At the ML-r²SCAN level, a neutral vacancy on the S sublattice (V_S) in hexagonal AlLa3S7W (P6_3) (S-rich) shows a unrelaxed formation energy of 4.1 eV.
According to ML-r²SCAN, a neutral vacancy on the Ru sublattice (V_Ru) in skutterudite Ru4Sb12Sr (Ru-rich) has a unrelaxed formation energy of 1.8 eV.
According to ML-r²SCAN, a neutral vacancy on the Te sublattice (V_Te) in trigonal Au5PdTe2Zn (P3m1) (Te-rich) has a unrelaxed formation energy of 1.6 eV.
At the ML-r²SCAN level, a neutral Si vacancy in BaInSiPt (Cmcm) (Si-rich) shows a unrelaxed formation energy of 1.6 eV.